Estimated by a model fitted to DFT

rhodium(111) (Fm-3m) on top of praseodymium hexaboride (111) (Pm-3m)
functional: ML-r2SCAN+rVV10
work of separation: 3.39 J/m²